These calculated values have been blurred a little, so none is exact

4H-silicon carbide, F–N defect pair (F<sub>C</sub>–N<sub>C</sub>) by approximate hybrid DFT (HSE06) (remark: F_C–N_C(+4) may not be converged) => (4+/2+) CTL above the VBM 0.43 eV